Note: every value here is a machine-learned estimate of the named method's result; none was calculated or measured. Some random noise has been added.

Q: What is the ML-predicted HSE06 pairwise binding energy for SnO2 (P42/mnm) containing an interstitial Pd atom and substitutional Sb on the O site as nearest neighbours (remark: all defects neutral)? A: about 2.28 eV.
System: one W atom in an interstitial position immediately neighbouring one Nb atom in place of a host Ca atom in CaF2 (Fm-3m); functional: ML-predicted HSE06; defect-pair binding energy (all species neutral, positive for attraction): 2.7 eV.
System: the nearest-neighbour pair of vanadium at an interstitial site and P substituting for O in anatase TiO2; functional: ML-predicted HSE06; defect binding energy (pair and separate parts all uncharged, positive means bound): 2.6 eV.
For Na on the Ti sublattice in the first coordination shell of one Au atom in an interstitial position in rutile TiO2, the ML-predicted HSE06 neutral-pair binding energy (positive when the pair is more stable than its separate neutral parts) is 2.6 eV.
Turning to the first-neighbour pair formed by the O_i defect and an interstitial H atom in wurtzite BeO, the ML-predicted HSE06 binding energy (neutral pair relative to its separate neutral parts, positive if bound) amounts to 3.8 eV.
Going by ML-predicted HSE06, the neutral complex binding energy for the W interstitial and substitutional Na on the Ge site on neighbouring sites in rutile GeO2 should be about 9.5 eV.
